Rough figures, taken from calculations and perturbed at random

At the approximate hybrid DFT (HSE06) level, Si substituting for Ga adjacent to As on the Ga site (Si(Ga)–As(Ga)) in zinc-blende GaAs (F-43m, #216) shows a (+2/+1) defect level above the top of the valence band of 0.62 eV.
At the approximate hybrid DFT (HSE06) level, La substituting for Al adjacent to Ca substituting for Al (La(Al)–Ca(Al)) in sapphire (Al2O3) shows a (0/-1) defect level above the top of the valence band of 1.68 eV.
According to approximate hybrid DFT (HSE06), Si on Hf's site next to Ti on Hf's site in HfO2 (Pca21) has an E_bind (isolated defects minus complex) for Si(Hf)× + Ti(Hf)× ⇌ (Si(Hf)-Ti(Hf))× of 0.45 eV.
At the approximate hybrid DFT (HSE06) level, the In vacancy adjacent to Mo substituting for In (V(In)–Mo(In)) in bixbyite In2O3 (Ia-3, #206) (remark: the host may rearrange around Mo_In–v_In(+3)) shows an E_bind (isolated defects minus complex) for Mo(In)••• + V(In)× ⇌ (Mo(In)-V(In))••• of 0.99 eV.
At the approximate hybrid DFT (HSE06) level, Cl substituting for C adjacent to C on the Si site (Cl(C)–C(Si)) in 4H-SiC (remark: C_Si–Cl_C(-1) can rearrange into a lower defect; C_Si–Cl_C can rearrange into a lower defect) shows an E_bind (isolated defects minus complex) for Fermi level at the conduction band minimum of 2.46 eV.
According to approximate hybrid DFT (HSE06), F substituting for O adjacent to B substituting for Si (F(O)–B(Si)) in alpha-quartz SiO2 (P3221, #154) (remark: the host may rearrange around F_O(0)) has an E_bind (isolated defects minus complex) for neutral pair from neutral constituents of 6.99 eV.
According to approximate hybrid DFT (HSE06), an O self-interstitial adjacent to Al substituting for Ga (O(i)–Al(Ga)) in ZnGaInO4 (P2/m, #10) (ordered arrangement of the alloy atoms) has a (0/-2) defect level above the top of the valence band of 2.56 eV.
At the approximate hybrid DFT (HSE06) level, W substituting for Hf adjacent to C substituting for O (W(Hf)–C(O)) in ordered Hf0.5Zr0.5O2 (Pc, #7) (ordered arrangement of the alloy atoms) (remark: the host may rearrange around C_O–W_Hf(+6); C_O–W_Hf(+6) may not be converged; the host may rearrange around C_O(+4)) shows an E_bind (isolated defects minus complex) for C(O)•••• + W(Hf)•• ⇌ (C(O)-W(Hf))•••••• of -0.17 eV.
At the approximate hybrid DFT (HSE06) level, a N interstitial adjacent to substitutional Sn (N(i)–Sn(Si)) in Si-I shows an E_bind (isolated defects minus complex) for Fermi level in the middle of the gap of 0.4 eV.